Compound; Space group; Theory; Result
Pr2O2Se; I4/mmm, No. 139; ML-r²SCAN; ε∞ 5.6
Ge3PbO8; P2_12_12_1, No. 19; ML-HSE; ε∞ 3.7
BaSr2V2O8; R-3m, No. 166; ML-HSE; ε∞ 3.5
LiGaSi2O6; Cccm; ML-r²SCAN; ε∞ 2.7
GaAlF6; Imma, No. 74; ML-HSE; ε∞ 1.9
Ca3Sn2O7; Cmcm, No. 63; ML-r²SCAN; ε_elec from r2SCAN 3.7
HgBeSe2; R3m; ML-r2SCAN and r2SCAN+rVV10; ε∞ 8
Tl5CeS4; C2/m, No. 12; ML-r²SCAN; ε∞ 9
Cu2Ni4GeP2O12; P-1, No. 2; ML-r2SCAN+U and HSE06; ε∞ 3.6
Ca3Mo2O9; P2_1/m, No. 11; ML-HSE; ε∞ 3.2
Na8ReTc3F24; R3, No. 146; ML-r2SCAN and HSE06; ε∞ 2.1
Al2(SiN2)3; R-3c; ML-r²SCAN; ε∞ 4.4
La4VOSe6; P6_3mc, No. 186; ML-r²SCAN; ε_elec from r2SCAN 7.7
CoAg3B3C16N9; Cc, No. 9; ML-r²SCAN; ε_elec from r2SCAN 3.8
ZnAlAsTe; P3m1, No. 156; ML-r²SCAN; ε_elec from r2SCAN 8
Na2BeSiTe4; I-4, No. 82; ML-r²SCAN; ε_elec from r2SCAN 5.9
Li2GeSeS2; Cmc2_1, No. 36; ML-HSE; ε∞ 4.5
Cs2Ba2OTe2; I4/mmm, No. 139; ML-r²SCAN; ε_elec from r2SCAN 4.3
La2ZrO5; C2/c; ML-r²SCAN; ε∞ 4.5
BiCuSe2; R-3m; ML-HSE; ε∞ 12
Ba3Sr4ZrPt2O11; C2/c, No. 15; ML-HSE; ε∞ 4.3
InS; P6_3/mmc, No. 194; ML-HSE; ε∞ 6.1
BiCuO2; Pnma, No. 62; ML-r²SCAN; ε_elec from r2SCAN 7.1
YIn3O6; P6/mmm, No. 191; ML-r²SCAN; ε∞ 4.2